ML-r²SCAN+rVV10 predicts that monoclinic Se14H10Li2O6 [P2_1/c] has a highest zone-centre LO frequency of 3386 1/cm. ML-r²SCAN predicts that K2Zn2Be2Ge3O11 [Imma] has a highest zone-centre LO frequency of 973 1/cm. ML-r²SCAN gives orthorhombic Cs2MoC2O4S5 [Pna2_1] a highest zone-centre LO frequency of 1676 1/cm. ML-r²SCAN gives monoclinic KTbW2O8 [C2/c] a highest zone-centre LO frequency of 957 1/cm.